Rough figures, taken from calculations and perturbed at random

Q: What does approximate HSE06 hybrid DFT give for v_As-mediated S_As diffusion in aluminum arsenide (charge state -2)?
A: The migration barrier (in all three dimensions) is 2.85 eV.

Task: estimate the approximate HSE06 hybrid DFT result for migration of the S interstitial in aluminum nitride (charge state 0).
Answer: migration barrier (in all three dimensions) 1.63 eV

Task: estimate the approximate r2SCAN meta-GGA result for Ag migration by the interstitial mechanism in ZnO (P63mc) (wurtzite, charge +1).
Answer: migration barrier (within the (0 0 1) plane) 0.8 eV

Task: estimate the approximate r2SCAN meta-GGA result for v_O-mediated F_O diffusion in rutile germanium oxide (#136) (charge state +3) (remark: The guest and the vacancy have formal charges of one sign, so they may repel, and be kept together only by the definition).
Answer: migration barrier (along [0 0 1]) 1.48 eV

Task: estimate the approximate r2SCAN meta-GGA result for migration of the Ru interstitial in hexagonal lanthanum(III) oxide (#164) (charge state +1, unpaired electrons: 1).
Answer: migration barrier (within the (0 0 1) plane) 1.76 eV

Task: estimate the approximate HSE06 hybrid DFT result for migration of the P interstitial in zircon-type ZrSiO4 (#141) (charge state -1).
Answer: migration barrier (along [0 0 1]) 0.95 eV

Q: What does approximate r2SCAN meta-GGA give for migration of the As interstitial in bixbyite indium sesquioxide (#206) (charge state +5) (remark: r2SCAN's barrier changed by -0.31 eV from the smaller supercell to the larger, so it may not be converged in the cell's size; In r2SCAN a form with the displaced host atom further from the guest, or the host further rearranged, lies up to 0.2 eV below the lowest compact form)?
A: The migration barrier (in all three dimensions) is 1.65 eV.

Task: estimate the approximate r2SCAN meta-GGA result for S migration by the vacancy mechanism in GaP (F-43m) (zinc-blende, on P's site, paired with a vacancy of P, charge +2) (remark: The guest and the vacancy have formal charges of one sign, so they may repel, and be kept together only by the definition).
Answer: migration barrier (in all three dimensions) 2.69 eV

Q: What does approximate r2SCAN meta-GGA give for migration of the Pd interstitial in corundum aluminium oxide (#167) (charge state 0)?
A: The migration barrier (within the (0 0 1) plane) is 1.38 eV.

Q: What does approximate r2SCAN meta-GGA give for migration of the Cr interstitial in polar orthorhombic hafnium dioxide (#29) (charge state 0, unpaired electrons: 2) (remark: If the spin changes on the way, to 4 unpaired electrons, the barrier in r2SCAN could be as low as 1.75 eV; If the spin changes on the way, to 4 unpaired electrons, the barrier in HSE06 could be as low as 1.60 eV)?
A: The migration barrier (along [0 0 1]) is 2.71 eV.

Task: estimate the approximate r2SCAN meta-GGA result for migration of the F interstitial in orthorhombic disilicon dinitride oxide (#36) (charge state -1).
Answer: migration barrier (along [0 0 1]) 1.32 eV

Task: estimate the approximate r2SCAN meta-GGA result for W migration by the interstitial mechanism in ZrO2 (P21/c) (monoclinic, charge +2).
Answer: migration barrier (along [1 0 1]) 3 eV

Task: estimate the approximate r2SCAN meta-GGA result for migration of the Br interstitial in zinc blende ZnS (#216) (charge state +1).
Answer: migration barrier (in all three dimensions) 0.66 eV

Q: What does approximate r2SCAN meta-GGA give for F migration by the interstitial mechanism in SiGe (F-43m) (ordered zinc-blende, charge -1)?
A: The migration barrier (in all three dimensions) is 1.23 eV.

Q: What does approximate r2SCAN meta-GGA give for v_Rh-mediated Ru_Rh diffusion in metallic rhodium?
A: The migration barrier (in all three dimensions) is 2.05 eV.

Task: estimate the approximate r2SCAN meta-GGA result for migration of the Sb interstitial in rhombohedral yttrium oxyfluoride (#166) (charge state -1) (remark: In r2SCAN the search met a form with two or more host atoms on other elements' sites, 1.8 eV under the path's top).
Answer: migration barrier (within the (0 0 1) plane) 1.59 eV

Q: What does approximate r2SCAN meta-GGA give for migration of the Ag interstitial in gallium antimonide (charge state +1)?
A: The migration barrier (in all three dimensions) is 0.17 eV.

Q: What does approximate r2SCAN meta-GGA give for Ru migration by the interstitial mechanism in InP (F-43m) (zinc-blende, charge +1, unpaired electrons: 3) (remark: The search reached its limit of time before it had tried every likely hop, so a lower path is likelier than usual)?
A: The migration barrier (in all three dimensions) is 0.55 eV.

Q: What does approximate HSE06 hybrid DFT give for S migration by the interstitial mechanism in HfSiO4 (I41/amd) (zircon-type, charge +2)?
A: The migration barrier (along [0 0 1]) is 1.79 eV.

Q: What does approximate HSE06 hybrid DFT give for Na migration by the interstitial mechanism in CdTe (F-43m) (zinc-blende, charge +1)?
A: The migration barrier (in all three dimensions) is 0.71 eV.

Task: estimate the approximate r2SCAN meta-GGA result for Li migration by the interstitial mechanism in YF3 (Pnma) (orthorhombic, charge +1).
Answer: migration barrier (along [0 1 0]) 0.97 eV